The numbers that follow are not calculations or measurements: all are machine-learned estimates of what the specified method would give. Some random noise has been added.

For the H interstitial attached to a dopant-vacancy complex of composition SiV in diamond-cubic Ge (Fd3̄m) (remark: all defects neutral), the stepwise interstitial binding energy expected from surrogate HSE06 is 2.6 eV.
Evaluating the binding energy (positive if they attract) (between neutral defects) for H on Si's site next to interstitial Li in diamond cubic Si (Fd-3m) with surrogate HSE06 gives about 1.93 eV.
The value we adopt for the surrogate r2SCAN relaxed adhesion energy (work per area to split the interface, minimized over which surface keeps the impurity) of Ag (001) on delafossite-type PtCoO2 (01-12) with a sheet density of 1.2e15 B atoms per cm² between them (remark: not checked against measurements) is 1.2 J/m2.
System: a single Co interstitial located at the Ge (111)/V3Pt (relaxed from COD 1538794) boundary (remark: an idealized interface); functional: surrogate r2SCAN; bulk-to-interface segregation energy: about -1.85 eV.
The surrogate r2SCAN relaxed separation work for Pt (111) deposited over C impurities at 1.4e15 cm⁻² on Ga-terminated 211 MAX-type Ti2GaC (0001) (remark: not checked against measurements) is about 0.8 J/m2.
For a nearest-neighbor Mg$_{Ge}$–O$_{i}$ pair in zinc-blende Si$_{0.5}$Ge$_{0.5}$ (F$\bar{4}$3m, ordered alloy), surrogate HSE06 gives the binding energy (positive if they attract) (between neutral defects) as 1.8 eV.
Surrogate r2SCAN+rVV10 predicts the relaxed adhesion energy (work per area to split the interface, minimized over which surface keeps the impurity) for the Cr (110)-on-N-terminated TaN (11-21) (ε-TaN type) interface carrying 0.58 ML of Mn (remark: this method has passed no lab check, and failed one on pairs that react) to be about 4.16 J/m2.
As for the Cr-Nb pair (Cr_i–Nb_i) in rhombohedral perovskite AlLaO3, the complex binding energy (neutral pair from neutral constituents, positive means attraction) with surrogate HSE06 comes out at 2.5 eV.
The predicted interface segregation energy (referenced to the dopant inside the semiconductor, negative if the best interface site attracts it) for the W interstitial at the buried interface of Nb5Si3-covered SiGe (001) (remark: an idealized interface), using surrogate r2SCAN, is about -2.9 eV.
Next is Re on Ge (001) with the Cl_i defect at the interface (remark: an idealized interface), where surrogate r2SCAN puts the segregation energy (minimum dopant energy over interface sites minus its energy within the semiconductor) at -3.16 eV.
Property: pairing energy for neutral pair from neutral constituents (positive means attraction); system: a defect pair of Cr in an interstitial position and S in an interstitial position (Cr_i–S_i) in gallium antimonide-I; surrogate HSE06 value: 1.22 eV.
We report the surrogate HSE06 association energy for neutral pair from neutral constituents (positive means attraction) for a chromium-on-calcium substitution paired with the scandium interstitial (Cr(Ca)–Sc(i)) in cubic calcium difluoride as about 2.13 eV.
As for the Lu/Si (001) heterointerface hosting F at an interstitial site (remark: an idealized interface), the interface segregation energy (lowest-energy interface site minus semiconductor bulk site) with surrogate r2SCAN comes out at -2.75 eV.
Surrogate HSE06 puts the binding energy E_b for neutral defects (positive means attraction) for a phosphorus atom occupying an oxygen lattice site next to vanadium at an interstitial site in rutile titanium dioxide at 1.93 eV.
For La on Ge's site next to P on Ge's site in diamond-cubic Ge (Fd-3m), the surrogate HSE06 association energy (isolated defects minus complex) for neutral defects is 2.12 eV.
The short answer is that the surrogate r2SCAN+rVV10 film-substrate work of separation (including relaxation, with the impurity remaining on the surface where it is more stable) for Ni (111) on Al2O3 (100) (β-gallia type) with 6.1 Cl atoms per square nanometre between them (remark: this method failed a lab check: a work of adhesion's change between two substrates) is 0.4 J/m2.
